Approximate values from a learned model for possibly hypothetical materials:

We ran ML-r²SCAN+rVV10 on monolayer ZrS3 on Ni(100) and found that its work of separation without relaxation is 3.82 J/m^2.